MgNbTe2 (C2/m) was studied in ML-r2SCAN, where its ε(0) equals 22.0. HoBr2F (Cmcm) was studied in ML-r2SCAN, where its ε(0) equals 8.3. Within ML-r2SCAN, Nb2NiHO3F7 (Pnma) is found to have an ε(0) of 7.6. Within ML-r2SCAN+U and HSE06, Sr2Ni(PO4)2 (P21/c) is found to have an ε(0) of 8.0. GaIn2P3 (gallium indium phosphide) (Cc) was studied in ML-r2SCANh, where its ε(0) equals 11.8. Within ML-r2SCAN+U and HSE06, Bi2TlCrO6 (bismuth thallium chromium oxide) (P21/c) is found to have an ε(0) of 60.6. Ba9Mg3Zn8Se14S6 (P31m) was studied in ML-r2SCAN and r2SCAN+rVV10, where its ε(0) equals 12.3. Within ML-r2SCAN, Mg2B24C (P-4n2) is found to have an ε(0) of 11.3. Ba2PtH6 (barium platinum hydride) (Cmce) was studied in ML-r2SCAN, where its ε(0) equals 14.2. Within ML-r2SCAN and r2SCAN+rVV10, Sr3Cr2Sn2PdO15 (C2/m) is found to have an ε(0) of 13.2. Sr3Gd4O9 (strontium gadolinium oxide) (R3) was studied in ML-r2SCAN and HSE06, where its ε(0) equals 19.9. Within ML-r2SCAN and r2SCAN+rVV10, (NO2)NbF6 (Cmmm) is found to have an ε(0) of 5.37. Within ML-r2SCAN, La5Y6BN12 (P-3m1) is found to have an ε(0) of 86. Within ML-r2SCAN+rVV10, Cu8Ga7NbO16 (copper gallium niobium oxide) (P1) is found to have an ε(0) of 12.3. Within ML-r2SCAN and r2SCAN+rVV10, Ba2AlInHgTe9 (I4mm) is found to have an ε(0) of 21.4. Within ML-r2SCAN+U and HSE06, NiGeUO6 (P-31c) is found to have an ε(0) of 14.3. scheelite-type LiLuF4 was studied in ML-r2SCAN, where its ε(0) equals 7.7. LiYMgWN4 (I-4) was studied in ML-r2SCAN, where its ε(0) equals 14.0. Within ML-r2SCAN and HSE06, SrVF6 (strontium vanadium fluoride) (P-1) is found to have an ε(0) of 11.1. Ca2Pb3O8 (calcium lead oxide) (C2/m) was studied in ML-r2SCAN, with HSE06's ε∞, where its ε(0) equals 11.8. CsGa4O5(OH)3 (R3m) was studied in ML-r2SCAN, where its ε(0) equals 9.8. C24H24BN (I-42m) was studied in ML-r2SCAN, where its ε(0) equals 3.62. TiPb2O4 (titanium lead oxide) (P42/mbc) was studied in ML-r2SCAN, where its ε(0) equals 39.5. Within ML-r2SCAN and r2SCAN+rVV10, CoLaCuSe3 (cobalt lanthanum copper selenide) (Cmcm) is found to have an ε(0) of 20.8.